| crystal | symmetry | case | functional | remark | result |
|---|---|---|---|---|---|
| Nb | Im-3m | dilute Ge solute | ML-DFT (r2SCAN) | - | heat of solution from its element -1.02 eV |
| tetragonal Mo$_4$Pt$_5$ | I4/mmm, no. 139 | - | ML-DFT (r2SCAN) | - | predicted band gap 0.00 eV |
| InAs/In0.5Al0.5As0.6875Sb0.3125 on In0.375Al0.625As(001) | - | - | ML-HSE06 with spin–orbit coupling | this method failed a lab check | hole barrier from the first layer into the second -0.06 eV |
| orthorhombic SrZnOTe | Pnma, no. 62 | - | ML-DFT (r2SCAN) | - | hole mass 0.59 m_e |
| Ag$_3$PS$_4$(010)/RbNdS$_2$(10-11) | - | - | ML-r2SCAN+rVV10 with HSE06 band edges | 4f levels left out | valence offset (film less substrate) 0.33 eV |
| Sr3CoON2 | P4/mmm | - | ML-DFT (r2SCAN) | - | hole mass 2.90 m_e |
| Y15Er4Ti2Se18S16 | P4/mmm | (111) surface | ML-DFT (r2SCAN) | - | surface energy 0.62 J/m2 |
| tetragonal MgRuIn$_4$ | I4/mcm, no. 140 | - | ML-DFT (r2SCAN) | - | predicted band gap 0.00 eV |
| orthorhombic Zr$_2$Cd$_3$TeW$_3$N$_8$ | Pna2$_1$, no. 33 | at a temperature of 300 K | ML-DFT (r2SCAN) | - | isotopically pure lattice thermal conductivity 10.6 W/(m K) |
| Cu2P7 | C2/m | (001) surface, from the bulk band edges | ML-r2SCAN+rVV10 | - | ionization potential 4.99 eV |
| orthorhombic In$_2$Ag$_5$Sb$_3$Se$_6$S$_4$ | Pnma, no. 62 | - | ML-DFT (r2SCAN) | - | bulk modulus 36.2 GPa |
| Co(10-10) contact to monolayer SnO | - | - | ML-r2SCAN+rVV10 with HSE06 band edges | this method failed a lab check | electron barrier 1.78 eV |